| Formula | Symmetry | Case | Functional | Remark | Result |
|---|---|---|---|---|---|
| amorphous Ba55Cu35Hf10 oxide | - | - | ML-r2SCAN+rVV10 | a learned potential made the glass | E 47.9 GPa |
| Ba6Ca11Al5Sn10 | P4/mmm | - | ML-r2SCAN meta-GGA | - | modulus of rigidity (G) 25.3 GPa |
| Hg1 Mg2 S4 Zn1 | I-42m, No. 121 | - | ML-r2SCAN, without spin-orbit coupling, over all directions | - | conduction-band effective mass 0.243 m₀ |
| Ag2 O7 P2 Sr1 Zr4 | P-1, No. 2 | - | ML-HSE06 hybrid DFT | - | optical permittivity ε_opt 6.89 |
| amorphous S-Se-Ge (34 at.% Se and 30 at.% Ge, balance S) | - | - | ML-r2SCAN+D3 | a learned potential made the glass | E_form -0.20 eV atom⁻¹ |
| Ba4 Cr3 Nb1 O12 | P1, No. 1 | - | ML-r2SCAN+U and PBEsol+U | - | ε(0) 33.0 |
| Cr1 Rh1 V2 | P4/mmm, No. 123 | - | ML-r2SCAN, quasi-harmonic to first order | - | r2SCAN-calculated average linear thermal expansivity at T = 300 K 9.0 ×10⁻⁶ K⁻¹ |
| Y5Co2Bi | I4/mcm | (001) surface | ML-DFT (PBEsol) | - | work function Φ 3.68 eV |
| Mg5 O8 V3(001) | Amm2, No. 38 | - | ML-r2SCAN meta-GGA | - | ionization potential (IP) 1.94 eV |
| SiO2 | Cc | As on O's site, in the growth that favours it most | ML-r2SCAN with HSE06 band edges | further charges may be stable | formation energy with the Fermi level at midgap 3.32 eV |
| amorphous Te-Ge-Se (37 at.% Ge and 23 at.% Se, balance Te) | - | - | ML-r2SCAN meta-GGA | a learned potential made the glass | zero-frequency dielectric constant 19.4 |
| Cl6 Co1 Np1 | C2/m, No. 12 | - | ML-r2SCAN+U+rVV10 | - | conduction-band effective mass 12.3 m₀ |
| Al4 Ba1 O7 | C2/c, No. 15 | T = 300 K | ML-r2SCAN meta-GGA | - | lattice thermal conductivity κ_pure of isotopically pure material 7.2 W m-1 K-1 |
| Ag1 La6 Ni1 | I4/mmm, No. 139 | - | ML-r2SCAN meta-GGA | - | bulk modulus K 32.9 GPa |
| Cr16 O23 | C2, No. 5 | - | ML-r2SCAN+U | - | hole effective mass mh* 18.3 m₀ |
| Cr1 O6 Pb2 Ta1(0001) | R-3, No. 148 | - | ML-r2SCAN meta-GGA | - | surface energy per unit area 0.86 J m⁻² |